Machine-learning estimates for known or invented materials (not calculations):

* monolayer SnSe/Co(0001): ML-r2SCAN+rVV10 unrelaxed work of separation W$_{sep}$ 2.30 J m-2
* monolayer GaTe/Sb(01$\bar{1}$2): ML-r2SCAN+rVV10 unrelaxed work of separation W$_{sep}$ 0.29 J m-2
* monolayer WSSe (S side down)/Mo(111): ML-r2SCAN+rVV10 unrelaxed work of separation W$_{sep}$ 1.84 J m-2
* monolayer phosphorene/Ru(10$\bar{1}$0): ML-r2SCAN+rVV10 unrelaxed work of separation W$_{sep}$ 5.21 J m-2